Machine-learning estimates, not calculations

surrogate r²SCAN+rVV10 run on film of P-42_1c Pd4Se(100) on C2/m Hf2Te(100) finished: separation work = 3.2 J m⁻²
surrogate r²SCAN+rVV10 run on R-3m RbSmO2(0001) on Cmc21 Ag2GeS3(100) finished: separation work = 0.5 J m⁻²
surrogate r²SCAN+rVV10 run on film of Im-3m Na(100) on P6_3/mmc YSF(10-10) (remark: this method failed a lab check: work of separation) finished: separation work = 0.6 J m⁻²
surrogate r²SCAN+rVV10 run on film of Pnma Pd3B(001) on Cmc2_1 Si2N2O(110) (remark: this method failed a lab check: work of separation) finished: separation work = 1.9 J m⁻²
surrogate r²SCAN+rVV10 run on film of Im-3m Fe(111) on Pm-3n Mo3Ge(100) finished: separation work = 4.6 J m⁻²
surrogate r²SCAN+rVV10 run on film of P4/nmm ZrSiS(001) on Pm-3m FeNi3(100) finished: separation work = 2.6 J m⁻²
surrogate r²SCAN+rVV10 run on film of Fm-3m LaH2(111) on P4/mbm Ta3B2(111) finished: separation work = 2.3 J m⁻²
surrogate r²SCAN+rVV10 run on film of Pbcn Mo2C(010) on Fd-3m YRh2(110) finished: separation work = 4.1 J m⁻²
surrogate r²SCAN+rVV10 run on Im-3m Cr(100) on P63/mmc Sc2O2S(0001) (remark: this method failed a lab check: work of separation) finished: separation work = 1.8 J m⁻²
surrogate r²SCAN+rVV10 run on film of Pm-3m ZrRu(111) on I4_1/amd TiO2(112) (remark: this method failed a lab check: work of separation) finished: separation work = 2.3 J m⁻²
surrogate r²SCAN+rVV10 run on film of R-3m Sb2Te3(0001) on R-3m RbLaO2(0001) finished: separation work = 0.3 J m⁻²
surrogate r²SCAN+rVV10 run on film of Pnma Cr3C2(001) on P6_3mc GaN(11-20) (remark: this method failed a lab check: work of separation) finished: separation work = 2.9 J m⁻²
surrogate r²SCAN+rVV10 run on film of Pnma SrTa2O6(001) on Pnma YScO3(100) finished: separation work = 1.7 J m⁻²
surrogate r²SCAN+rVV10 run on ZrSi2(001)–CuAu(101) interface (remark: this method has passed no lab check, and failed one on pairs that react) finished: ideal work of separation (W_sep) = 2.6 J m⁻²
surrogate r²SCAN+rVV10 run on film of Pmmn TaNi3(001) on P-6m2 MoC(11-20) finished: separation work = 4.5 J m⁻²
surrogate r²SCAN+rVV10 run on film of P4/mmm Sr2Nb5O9(001) on P4/nmm LaCuOSe(102) (remark: this method failed a lab check: work of separation) finished: separation work = 1.2 J m⁻²
surrogate r²SCAN+rVV10 run on film of P-62m TaN(10-10) on R-3m CaCN2(11-20) (remark: this method failed a lab check: work of separation) finished: separation work = 1.6 J m⁻²
surrogate r²SCAN+rVV10 run on film of F-43m AlSb(110) on Fm-3m PbS(110) finished: separation work = 1.2 J m⁻²
surrogate r²SCAN+rVV10 run on Pt(111) on MoSi-ended Mo3Si(001) (A15 structure) (remark: this method has passed no lab check, and failed one on pairs that react) finished: ideal work of separation (W_sep) = 4.9 J m⁻²
surrogate r²SCAN+rVV10 run on film of Pnnm Pd2B(010) on Fdd2 Sr3As4(010) (remark: this method failed a lab check: work of separation) finished: separation work = 1.4 J m⁻²
surrogate r²SCAN+rVV10 run on P6/mmm HfB2(0001) on R-3m As(0001) finished: separation work = 2.6 J m⁻²
surrogate r²SCAN+rVV10 run on P6/mmm TaB2(10-12) on I4/mmm ZrAl3(001) finished: separation work = 3.3 J m⁻²
surrogate r²SCAN+rVV10 run on film of P-31m Ta2N(10-10) on P6_3/mmc Hf(10-10) finished: separation work = 4.3 J m⁻²
surrogate r²SCAN+rVV10 run on film of P6/mmm ScB2(10-11) on Fm-3m Cu(100) finished: separation work = 3.1 J m⁻²
surrogate r²SCAN+rVV10 run on film of Im-3m Cs(110) on Pnma NdRhO3(100) (remark: this method failed a lab check: work of separation) finished: separation work = 1.5 J m⁻²
surrogate r²SCAN+rVV10 run on film of P6_3/mmc Nb2AlC(0001) on Cmcm ScGe(111) finished: separation work = 3.6 J m⁻²
surrogate r²SCAN+rVV10 run on film of P4/mmm TiAl(001) on P6_3/mmc Mo2GaC(10-12) finished: separation work = 5 J m⁻²
surrogate r²SCAN+rVV10 run on film of Cmcm ScGe(111) on Ibam Na3AgO2(001) (remark: this method failed a lab check: work of separation) finished: separation work = 0.7 J m⁻²
surrogate r²SCAN+rVV10 run on Cmm2 V2MoO8(010) on P-6m2 GaSe(0001) finished: separation work = 0.2 J m⁻²
surrogate r²SCAN+rVV10 run on film of P-3m1 Ni2In3(10-10) on Fddd InOF(100) (remark: this method failed a lab check: work of separation) finished: separation work = 1.8 J m⁻²
surrogate r²SCAN+rVV10 run on film of P4mm BaTiO3(100) on I-4 ZnAl2Se4(100) finished: separation work = 0.4 J m⁻²
surrogate r²SCAN+rVV10 run on film of R3m NiS(11-20) on Pm-3m LiTl(110) finished: separation work = 1.5 J m⁻²